Approximate values: calculated results with some random noise added.

For the Ag(001)/MoSi2(110) interface, we find the approximate r2SCAN+rVV10 interfacial work of separation to be 2.00 J/m2.
As for P21/c Pt5Se4(001) on P4/mbm Ta3B2(100), the interfacial work of separation with approximate r2SCAN+rVV10 comes out at about 3.59 J/m2.
The interfacial work of separation for the Sn(100)/Sc-terminated ScB2(11−21) interface, according to approximate r2SCAN+rVV10, is 2.0 J/m2.
For the interfacial work of separation of Cd(0001) on NiGe(210) (MnP structure), approximate r2SCAN+rVV10 yields about 1.06 J/m2.
Result for cubic Ca3BiN(110) covered by face-centered cubic Ni(110) (remark: this method failed a lab check: work of separation), approximate r2SCAN+rVV10 level, interfacial work of separation: about 1.4 J/m2.
The approximate r2SCAN+rVV10 prediction for the interfacial work of separation of cubic SrZrO3(100) covered by cubic NaF(100) is about 0.56 J/m2.
The table lists the approximate r2SCAN+rVV10 interfacial work of separation for monoclinic HfZrO4(001) [ferroelectric hafnia (100)] covered by tetragonal Zr3GeO8(001) as about 3.38 J/m2.
The predicted interfacial work of separation for Fm-3m HfN(100) on Pnnm NiSb2(101), using approximate r2SCAN+rVV10, is about 1.8 J/m2.
The short answer is that the approximate r2SCAN+rVV10 interfacial work of separation for orthorhombic LaOS(110) covered by orthorhombic MoO3(100) is about 0.2 J/m2.
The entry for trigonal MgO2H2(0001) covered by tetragonal SnO(001) records the approximate r2SCAN+rVV10 interfacial work of separation as 0.05 J/m2.
Within the approximate r2SCAN+rVV10 approximation, the interfacial work of separation for Fd-3m LuIr2(111) on Fm-3m Pd(111) takes the value about 4.54 J/m2.
Here the interfacial work of separation for the Ag(111)/Zr-terminated CaZrO3(010) interface (remark: this method failed a lab check: a work of adhesion's change between two substrates) is given by approximate r2SCAN+rVV10 as about 0.60 J/m2.
Approximate r2SCAN+rVV10 | InSe(0001) (P-6m2) covered by β-Ta2N(11-2-1) (remark: this method failed a lab check: work of separation) | interfacial work of separation | about 1.44 J/m2
With approximate r2SCAN+rVV10, the interfacial work of separation for TiO2(110) (P4_2/mnm) covered by rhombohedral YOF(0001) is about 1.0 J/m2.
